Estimates from a network trained on simulations for known or invented materials (not first-principles results):

Formula & Space group & Case & Functional & Remark & Result \\
\hline
SrSnO3 & Pnma & Cl on O's site & ML-r²SCAN with HSE06 band edges & further charges may be stable & (0/+) donor level above the valence band 3.53 eV \\
EuGe(PO4)2 & C2/m & O vacancy, in the growth that favours it most & ML-r²SCAN with HSE06 band edges & further charges may be stable & formation energy (E_F = E_g/2) 1.72 eV \\
cubic ZnS (100) contacted by tetragonal Ti5Te4 (110) & - & - & ML-r²SCAN+rVV10 with HSE06 band edges & this method failed a lab check & n-type Schottky barrier height 1.22 eV \\
bilayer GeTe & - & - & ML-r²SCAN+rVV10 & this method failed a lab check & work of separation W_sep 0.343 J m-2 \\
Rb2Cu2Mo3O12(100) surface & C2/c, #15 & - & ML-r²SCAN+U & - & surface energy 0.29 J m-2 \\
InGa2P3 & Cc & at 300 K & ML-DFT-r2SCAN & - & isotopically pure lattice thermal conductivity 41 W/m-K \\
Ca2Ti11O24 & P1, #1 & - & ML-DFT-r2SCAN & - & hole effective mass m_p* 10.4 m0 \\
NaNbO3/Ba0.5Pb0.5Sn0.25Ti0.75O3 interface, (001) orientation, at the in-plane lattice constant of LaScO3 & - & - & an ML model of a dielectric-dependent hybrid + spin-orbit coupling & this method failed a lab check & valence band offset E_v(NaNbO3) − E_v(Ba0.5Pb0.5Sn0.25Ti0.75O3) -0.28 eV \\
R-3m Y2C(0001) on Cmce LaOS(110) & - & - & ML-r²SCAN+rVV10 with HSE06 band edges & this method failed a lab check & n-type Schottky barrier height 1.05 eV \\
KAu31S16 & R-3m, #166 & indium substituting for gold (In_Au) & ML-r²SCAN with HSE06 band edges & further charges may be stable & (−/0) acceptor level above the valence band 1.92 eV \\
amorphous SiO2/HfO2 with an oxide layer of 75% Ta and 25% Sn & - & - & ML-DFT-r2SCAN & a learned potential made the glass; this method failed a lab check; the HfO2 is largely crystalline & threshold voltage shift -0.218 V \\
Hf3O3N2 & Cm, #8 & interstitial hydrogen (H_i), growth conditions giving the lowest defect formation energy & ML-r²SCAN with HSE06 band edges & further charges may be stable & formation energy (E_F = E_g/2) 1.02 eV \\
Pt2AuZn & P4/mmm, #123 & - & ML-DFT-r2SCAN & - & estimated bandgap 0.00 eV \\
a-SiBCH (atomic ratio Si:B:C:H = 9:37:42:12, mass density 1.457 g cm⁻³) & - & - & ML-r²SCAN+rVV10 & a learned potential made the glass & tensile modulus 93 GPa \\
MgBaFeSnO5 & Pmn21, #31 & - & ML-r²SCAN+U & - & estimated bandgap 1.18 eV \\
Zn0.4375Cd0.5625Se/Cd0.3125Mg0.6875S0.625Se0.375 on InP(110) & - & - & ML-HSE06 + spin-orbit coupling & this method failed a lab check & valence band offset E_v(Zn0.4375Cd0.5625Se) − E_v(Cd0.3125Mg0.6875S0.625Se0.375) 0.78 eV \\